Predictions of a model fitted to DFT for known or invented materials (not simulated directly)

compound, space group, system, method, remark, result
amorphous Ge0.14As0.24Te0.62, -, -, ML-r2SCAN+D3, a learned potential made the glass, formation energy 0.1 eV/atom
Sn6CoGa3Cr2, Imm2, (011) surface, ML-RPBE, -, adsorption energy of C by RPBE 3.0 eV
Co3SbIr, C2/m, -, ML-DFT (r2SCAN), -, plasma frequency 3.4 eV
PbSiO4, I-4, (210) surface, ML-DFT (r2SCAN), -, ionization potential 7.9 eV
Ca2ZnO3, Cmc21, Li on Zn's site, ML-r2SCAN with HSE06 band edges, further charges may be stable, transition level above valence band (0/-1) 1.2 eV
La3Au5, Fdd2, -, ML-DFT (r2SCAN), -, resistivity at 300 K 94 μΩ cm
LaLiCs2Cl6, Fm-3m, -, ML-r2SCAN+rVV10, -, predicted band gap 5.2 eV
"SrGeO3/LaAlO3 heterojunction, coherently strained to (001)-oriented LaAlO3", -, -, an ML model of a dielectric-dependent hybrid+SOC, this method failed a lab check, electron barrier from the first layer into the second 3.1 eV
amorphous Mg50Si34Ta10Al6 oxide, -, -, ML-DFT (r2SCAN), a learned potential made the glass, predicted gap with tail states 4.2 eV
ZrUK2Te4, P2/m, -, ML-hybrid DFT (HSE06), -, predicted band gap 0.0 eV
TbSiWS, Cmcm, -, ML-DFT (r2SCAN), -, shear modulus 75 GPa
Mn2O5P, C2/c, "Mn vacancy (V_Mn) diffusion, ion charge: 2, path: the easiest", ML-r2SCAN on a learned potential's paths, -, migration barrier 1.2 eV